Values estimated by a neural network (not calculations)

Calculations on cubic C (100) on top of antiperovskite Sr3BiN (100) with ML-r2SCAN+rVV10 with HSE06 band edges yield a conduction-band edge of C above that of Sr3BiN of 3.0 eV.
With ML-DFT-r2SCAN, we obtain for tetragonal Ga1 Ni2 Ti2 (space group P4/mbm) a largest spin magnetic moment in an atom-centered sphere of 0.2 μB.
Calculations on Tl4ZnP2 (space group R-3m) with ML-r2SCAN+rVV10 yield a phonon free energy at 200 K of -30 meV atom⁻¹.
Calculations on Gd3AlO6 (space group Cmc21) with ML-r2SCAN and HSE06 yield an absolute value of the hydrostatic piezoelectric modulus dh of 0.7 pC/N.